monoclinic Co₂Ni₂PdO₆ (C2/m); ML-r2SCAN+U; E(next same-spin CB) − E(lowest CB) 0.22 eV
TlRe(SeO4)2 (C2/m); ML-r²SCAN; E(next same-spin CB) − E(lowest CB) 0.57 eV
triclinic FeTe₂O₈(O₂) (P1̄); ML-r2SCAN+rVV10; E(next same-spin CB) − E(lowest CB) 0.22 eV
orthorhombic Ba₃Na₈CaMn₄O₁₆ (P222); ML-r2SCAN+U; E(next same-spin CB) − E(lowest CB) 0.00 eV